Estimated by a model fitted to DFT

- ZrSi (010) deposited on Cu3VSe4 (110): surrogate r2SCAN+rVV10 (remark: this method failed a lab check: work of separation) work of separation 0.99 J/m^2
- Cmc21 MoP2(010) on Fm-3m Ni(111): surrogate r2SCAN+rVV10 work of separation 3.01 J/m^2
- Fm-3m Pd(100) on P63/mmc Ti2AlC(0001): surrogate r2SCAN+rVV10 work of separation 5.83 J/m^2
- Cr3C (010) deposited on OsAs2 (010): surrogate r2SCAN+rVV10 (remark: this method failed a lab check: work of separation) work of separation 3.94 J/m^2